Estimated by a model fitted to DFT

{"compound": "Fm-3m InTe(100) on Pm-3m Mg3NF3(100)", "method": "ML-estimated r²SCAN+rVV10", "remark": "this method failed a lab check: work of separation", "interface separation energy [J/m²]": 0.61}
{"compound": "film of Fm-3m Cs2GeF6(110) on Fm-3m K2Se(110)", "method": "ML-estimated r²SCAN+rVV10", "interface separation energy [J/m²]": 0.24}
{"compound": "film of R-3m HgIn(01-12) on Cmce LaOS(201)", "method": "ML-estimated r²SCAN+rVV10", "remark": "this method failed a lab check: work of separation", "interface separation energy [J/m²]": 0.68}
{"compound": "Pm-3m Sr3SnO(110) on P42/nmc ZrO2(100)", "method": "ML-estimated r²SCAN+rVV10", "remark": "this method failed a lab check: work of separation", "interface separation energy [J/m²]": 1.29}
{"compound": "film of Pm-3m KMgF3(100) on R-3m LiCoO2(10-14)", "method": "ML-estimated r²SCAN+rVV10", "interface separation energy [J/m²]": 1.72}
{"compound": "film of P6/mmm VB2(10-11) on P6/mmm BaAg5(0001)", "method": "ML-estimated r²SCAN+rVV10", "interface separation energy [J/m²]": 2.09}
{"compound": "film of P4/nmm BaHfN2(001) on I4_1/amd HfSiO4(110)", "method": "ML-estimated r²SCAN+rVV10", "interface separation energy [J/m²]": 0.56}
{"compound": "film of P6/mmm LaZn5(10-10) on P-43m Cu3NbSe4(110)", "method": "ML-estimated r²SCAN+rVV10", "remark": "this method failed a lab check: work of separation", "interface separation energy [J/m²]": 1.66}
{"compound": "film of Pnma Cr3C(010) on P6_3mc BeO(10-10)", "method": "ML-estimated r²SCAN+rVV10", "remark": "this method failed a lab check: work of separation", "interface separation energy [J/m²]": 2.68}
{"compound": "film of Fm-3m VN(100) on Pnma PdGe(011)", "method": "ML-estimated r²SCAN+rVV10", "interface separation energy [J/m²]": 1.37}
{"compound": "film of I4_1/amd WB(001) on Pnma ZrGe(110)", "method": "ML-estimated r²SCAN+rVV10", "interface separation energy [J/m²]": 2.81}
{"compound": "film of Fm-3m La(100) on Pnma NiGe(011)", "method": "ML-estimated r²SCAN+rVV10", "interface separation energy [J/m²]": 2.93}
{"compound": "film of Im-3m Mo(110) on P6_3mc MgTe(10-10)", "method": "ML-estimated r²SCAN+rVV10", "remark": "this method failed a lab check: work of separation", "interface separation energy [J/m²]": 1.51}
{"compound": "film of I4_1md NbP(103) on Fm-3m Au(110)", "method": "ML-estimated r²SCAN+rVV10", "interface separation energy [J/m²]": 2.01}
{"compound": "film of F-43m SiGe(110) on P4/nmm LaOCl(001)", "method": "ML-estimated r²SCAN+rVV10", "interface separation energy [J/m²]": 0.24}
{"compound": "film of P6_3/mmc ScTe(10-11) on P-6m2 ZrTe(10-10)", "method": "ML-estimated r²SCAN+rVV10", "interface separation energy [J/m²]": 0.75}
{"compound": "Sc(0001) on YSi(111) (CrB structure)", "method": "ML-estimated r²SCAN+rVV10", "remark": "this method has passed no lab check, and failed one on pairs that react", "work of interfacial separation per unit area [J/m²]": 2.45}
{"compound": "film of Pm-3m FeNi3(110) on Pnma Ca2Sn(100)", "method": "ML-estimated r²SCAN+rVV10", "remark": "this method failed a lab check: work of separation", "interface separation energy [J/m²]": 1.97}
{"compound": "film of P6_3/mmc Cr2AlC(10-10) on P6_3/mmc WSe2(0001)", "method": "ML-estimated r²SCAN+rVV10", "remark": "this method failed a lab check: work of separation", "interface separation energy [J/m²]": 0.46}
{"compound": "I4/mmm In(110) on I-42d AgGaS2(110)", "method": "ML-estimated r²SCAN+rVV10", "remark": "this method failed a lab check: work of separation", "interface separation energy [J/m²]": 0.68}
{"compound": "P6/mmm YB2(10-10) on P63/mmc InGaO3(10-10)", "method": "ML-estimated r²SCAN+rVV10", "remark": "this method failed a lab check: work of separation", "interface separation energy [J/m²]": 2.79}
{"compound": "film of Pm-3m FeCo(110) on Pm-3m FeNi3(100)", "method": "ML-estimated r²SCAN+rVV10", "interface separation energy [J/m²]": 4.83}
{"compound": "film of I-42d CuInSe2(101) on R-3m NaScO2(0001)", "method": "ML-estimated r²SCAN+rVV10", "interface separation energy [J/m²]": 0.53}
{"compound": "film of P-3m1 BaMg2P2(0001) on R-3m Ca2AsI(0001)", "method": "ML-estimated r²SCAN+rVV10", "interface separation energy [J/m²]": 0.25}